formula	theory	electron injection barrier [eV]
film of Cu₃Au(111) on strontium hafnate (001)	ML-r2SCAN+rVV10 with HSE06 band edges	2.3
Ir(001) on Nb2O5(110) (B-type pentoxide structure)	ML-r2SCAN+rVV10 with HSE06 band edges	1.4
film of cobalt(0001) on barium fluoride (111)	ML-r2SCAN+rVV10 with HSE06 band edges	3.3
film of iridium(001) on boron oxide (011̄1)	ML-r2SCAN+rVV10 with HSE06 band edges	4.1
film of nickel(001) on sodium tantalate (010)	ML-r2SCAN+rVV10 with HSE06 band edges	0.4
film of nickel monoaluminide (110) on Pb-terminated lead titanate (100)	ML-r2SCAN+rVV10 with HSE06 band edges	1.0
film of CuAu(101) on lanthanum oxyorthosilicate (1̄01)	ML-r2SCAN+rVV10 with HSE06 band edges	3.2
film of titanium nitride (001) on potassium magnesium fluoride (110)	ML-r2SCAN+rVV10 with HSE06 band edges	2.0
film of silver(111) on lanthanum oxychloride (001)	ML-r2SCAN+rVV10 with HSE06 band edges	1.6
Fe(110) on BaSO4(001) (baryte structure)	ML-r2SCAN+rVV10 with HSE06 band edges	3.6
film of cobalt aluminide (110) on baddeleyite-type zirconia(1̄11)	ML-r2SCAN+rVV10 with HSE06 band edges	1.5
film of ruthenium aluminide (110) on yttrium orthoaluminate (010)	ML-r2SCAN+rVV10 with HSE06 band edges	3.9
film of tin(100) on calcium carbonate (101̄4)	ML-r2SCAN+rVV10 with HSE06 band edges	3.7
film of tantalum(110) on yttrium oxyfluoride (0001)	ML-r2SCAN+rVV10 with HSE06 band edges	2.4
Al3Sc(111) on TiO2(101) (rutile structure)	ML-r2SCAN+rVV10 with HSE06 band edges	0.3
Pd(001) on KTaO3(110) (cubic perovskite structure)	ML-r2SCAN+rVV10 with HSE06 band edges	0.2
film of gold(001) on gallium nitride (101̄0)	ML-r2SCAN+rVV10 with HSE06 band edges	1.6
film of antimony(0001) on barium tungstate (001)	ML-r2SCAN+rVV10 with HSE06 band edges	2.6
film of cobalt aluminide (110) on yttrium oxide (110)	ML-r2SCAN+rVV10 with HSE06 band edges	2.3
film of palladium(001) on lithium phosphate (110)	ML-r2SCAN+rVV10 with HSE06 band edges	5.0
film of sodium(110) on zinc oxide (112̄0)	ML-r2SCAN+rVV10 with HSE06 band edges	-0.4
W(110) on ZnO(11−20) (wurtzite structure)	ML-r2SCAN+rVV10 with HSE06 band edges	-0.2
Cu(111) on ZrO2(111) (baddeleyite structure)	ML-r2SCAN+rVV10 with HSE06 band edges	1.4
film of iron(110) on zinc aluminate (001)	ML-r2SCAN+rVV10 with HSE06 band edges	2.4
film of cadmium(0001) on α-silicon nitride-type silicon nitride (101̄0)	ML-r2SCAN+rVV10 with HSE06 band edges	3.9
Cu(111) on AlF3(01−12) (rhombohedral trifluoride structure)	ML-r2SCAN+rVV10 with HSE06 band edges	2.0
film of nickel monoaluminide (110) on gallium phosphate (011̄2)	ML-r2SCAN+rVV10 with HSE06 band edges	2.3
film of yttrium(0001) on rutile-type titanium dioxide (101)	ML-r2SCAN+rVV10 with HSE06 band edges	0.4
film of silver(111) on niobium pentoxide (111)	ML-r2SCAN+rVV10 with HSE06 band edges	0.5
film of molybdenum(110) on hafnium silicate (100)	ML-r2SCAN+rVV10 with HSE06 band edges	2.5
film of gallium(010) on calcium fluoride (111)	ML-r2SCAN+rVV10 with HSE06 band edges	3.9
film of titanium aluminide (101) on calcium tungstate (001)	ML-r2SCAN+rVV10 with HSE06 band edges	1.0